Estimates for ideal, clean interfaces

Task: estimate the estimated r²SCAN+rVV10 result for Co(0001) deposited on N-terminated TaN(10−12) (tungsten carbide type) (remark: this method has passed no lab check, and failed one on pairs that react).
Answer: reversible work per unit area to separate the interface into two free surfaces 2.76 J m⁻²

Task: estimate the estimated r²SCAN+rVV10 result for a TaN(10-10) [P-62m]/BaAl2O4(0001) [P6_322] junction (remark: this method failed a lab check: work of separation).
Answer: work per unit area to separate the interface into two free surfaces 2.8 J m⁻²

Task: estimate the estimated r²SCAN+rVV10 result for Na(110) deposited on C49-type HfSi2(101) (remark: this method has passed no lab check, and failed one on pairs that react).
Answer: reversible work per unit area to separate the interface into two free surfaces 1.12 J m⁻²

Q: What does estimated r²SCAN+rVV10 give for a ZrW2(110) [Fd-3m]/LiPd(10-10) [P-6m2] junction?
A: The work per unit area to separate the interface into two free surfaces is 3.85 J m⁻².